Surrogate-model predictions

baddeleyite (ZrO2), Zn_Zr–Si_Zr pair; surrogate hybrid DFT (HSE06); Eb (positive = bound) for Si_Zr⁺ + Zn_Zr⁺ ⇌ (Si_Zr-Zn_Zr)²⁺ 0.65 eV
monoclinic HfO2 (space group P21/c), Lu on Hf's site next to Mg on Hf's site; ML-estimated hybrid DFT (HSE06); Eb (positive = bound) for Lu_Hf⁻ + Mg_Hf⁰ ⇌ (Lu_Hf-Mg_Hf)⁻ 0.4 eV
Si-I, Mn_i–Sb_Si pair; estimated hybrid DFT (HSE06); Eb (positive = bound) for neutral pair from neutral constituents 0.2 eV
rhombohedral perovskite LaAlO3, Si_Al–Re_Al pair; ML-predicted hybrid DFT (HSE06); Eb (positive = bound) for Re_Al⁺ + Si_Al⁺ ⇌ (Re_Al-Si_Al)²⁺ -0.05 eV
monoclinic Ga2O3, Sr_Ga–Nb_Ga pair; surrogate hybrid DFT (HSE06); Eb (positive = bound) for EF = Ev + Eg/2 1.03 eV
4H-SiC (space group P63mc), Au on C's site next to Ga on Si's site; surrogate hybrid DFT (HSE06); Eb (positive = bound) for Au_C⁰ + Ga_Si⁻ ⇌ (Au_C-Ga_Si)⁻ 0.59 eV
α-quartz SiO2 (space group P3221), Be on Si's site next to interstitial O; ML-estimated hybrid DFT (HSE06); Eb (positive = bound) for Be_Si⁺ + O_i⁺ ⇌ (Be_Si-O_i)²⁺ 2.66 eV
molybdenite (MoS2) (space group P63/mmc, no. 194), Mg_Mo–In_Mo pair; ML-estimated hybrid DFT (HSE06); Eb (positive = bound) for In_Mo⁻ + Mg_Mo⁻ ⇌ (In_Mo-Mg_Mo)²⁻ 0.44 eV
wurtzite GaN (space group P63mc), Cd on Ga's site next to interstitial Co; ML-predicted hybrid DFT (HSE06); Eb (positive = bound) for neutral pair from neutral constituents 3.48 eV
monoclinic HfZrO4 (hafnium zirconium oxide) (space group Pc, no. 7), Mg_Hf–Ag_Zr pair, long-range-ordered alloy; ML-hybrid DFT (HSE06); Eb (positive = bound) for Ag_Zr⁰ + Mg_Hf⁰ ⇌ (Ag_Zr-Mg_Hf)⁰ 1.31 eV
rutile GeO2 (space group P42/mnm), Ca on Ge's site next to interstitial C; ML-hybrid DFT (HSE06); Eb (positive = bound) for neutral pair from neutral constituents 5.33 eV
rock-salt MgO, Co_i–La_Mg pair; ML-estimated hybrid DFT (HSE06); Eb (positive = bound) for La_Mg⁺ + Co_i⁰ ⇌ (La_Mg-Co_i)⁺ 0.25 eV
cubic diamond (C), K_i–Vac_C pair; surrogate hybrid DFT (HSE06); Eb (positive = bound) for Vac_C⁻ + K_i⁺ ⇌ (Vac_C-K_i)⁰ 4.7 eV
zinc-blende BN, Cu on B's site next to S on N's site; ML-predicted hybrid DFT (HSE06); Eb (positive = bound) for p-type limit, EF = Ev 0.5 eV
rutile SnO2, Be_i–Te_O pair; ML-predicted hybrid DFT (HSE06); Eb (positive = bound) for Te_O⁰ + Be_i²⁺ ⇌ (Te_O-Be_i)²⁺ 0.3 eV
bixbyite In2O3 (space group Ia-3), In on O's site next to Mg on In's site; ML-predicted hybrid DFT (HSE06); Eb (positive = bound) for In_O³⁺ + Mg_In⁻ ⇌ (In_O-Mg_In)²⁺ 2.39 eV
θ-Al2O3, Si_Al–Si_Al pair; ML-predicted hybrid DFT (HSE06); Eb (positive = bound) for Si_Al⁺ + Si_Al⁺ ⇌ (Si_Al-Si_Al)²⁺ -0.5 eV
C-type Y2O3, Li_i–Be_Y pair; surrogate hybrid DFT (HSE06); Eb (positive = bound) for Be_Y⁻ + Li_i⁻ ⇌ (Be_Y-Li_i)²⁻ 1.07 eV
zinc-blende GaSb (space group F-43m, no. 216), Ti_Ga–Se_Sb pair; ML-hybrid DFT (HSE06); Eb (positive = bound) for neutral pair from neutral constituents 0.28 eV
wurtzite AlN (space group P63mc), Ga on N's site next to Mg on Al's site; ML-hybrid DFT (HSE06); Eb (positive = bound) for Ga_N²⁺ + Mg_Al⁻ ⇌ (Ga_N-Mg_Al)⁺ 1.73 eV
zincite (ZnO), Zn_i–Be_Zn pair; ML-predicted hybrid DFT (HSE06); Eb (positive = bound) for p-type limit, EF = Ev 0.74 eV